{"formula": "Nb2H6Se5S5", "sg": "Cc", "xc": "ML-r2SCAN+rVV10", "estimated band gap E_g [eV]": 1.53}
{"formula": "EuAmZrVO6", "sg": "Cm", "case": "neutral Am vacancy, Am-rich", "xc": "ML-r2SCAN+U", "energy of formation [eV]": 4.49}
{"formula": "monolayer h-BN on Ga(010)", "xc": "ML-r2SCAN+rVV10 with HSE06 band edges", "remark": "this method failed a lab check", "electron barrier height [eV]": 3.26}
{"formula": "CaRaSnO4(110)", "sg": "Imma", "xc": "an ML model of the study of adsorption in HSE06 (starting from r2SCAN's structures)", "E_ads(H) from HSE06 [eV]": -0.25}
{"formula": "C8H14O4", "sg": "P1", "case": "Ga dopant on a C site", "xc": "ML-r2SCAN with HSE06 band edges", "remark": "further charges may be stable", "(+1/0) level relative to the valence band maximum [eV]": 2.64}
{"formula": "LaCu3Si2", "sg": "P4/mmm", "xc": "ML-r2SCAN", "shear modulus G [GPa]": 60}
{"formula": "Zn(0001) on SiC(10−10) (4H structure)", "xc": "ML-r2SCAN+rVV10", "remark": "this method failed a lab check", "interfacial work of separation [J/m^2]": 2.13}
{"formula": "GdH8C12N2O6", "sg": "C2/c", "xc": "ML-r2SCAN+rVV10", "effective mass of electrons [m0]": 9.2}
{"formula": "ScY29In5CBi18", "sg": "P312", "xc": "ML-r2SCAN", "E_form [eV/atom]": -0.88}
{"formula": "Ag7TaS6", "sg": "Cm", "case": "at T = 300 K", "xc": "ML-r2SCAN", "lattice thermal conductivity κ_pure of isotopically pure material [W/m·K]": 0.303}
{"formula": "LaYRh4(110)", "sg": "F-43m", "xc": "ML-r2SCAN", "surface energy [J/m^2]": 1.70}
{"formula": "TlBi3S5", "sg": "P2_1/c", "xc": "ML-r2SCAN", "optical dielectric constant": 11.4}
{"formula": "amorphous titanium lanthanum aluminum yttrium oxide (Ti0.45La0.31Al0.16Y0.08O1.725)", "xc": "ML-r2SCAN", "remark": "a learned potential made the glass", "static dielectric constant": 22.0}
{"formula": "amorphous Al81Zr19 oxide", "xc": "ML-r2SCAN+rVV10", "remark": "a learned potential made the glass", "density ρ [g/cc]": 3.72}
{"formula": "Ru(11-20)–single-layer SnS interface", "xc": "ML-r2SCAN+rVV10", "unrelaxed work of separation W_sep [J/m^2]": 4.32}
{"formula": "interface of In0.0625Al0.9375As0.25P0.75 with In0.3125Ga0.6875P (substrate: GaAs(110))", "xc": "ML-HSE06 + spin-orbit coupling", "remark": "this method failed a lab check", "E_c(In0.3125Ga0.6875P) - E_c(In0.0625Al0.9375As0.25P0.75) [eV]": 0.25}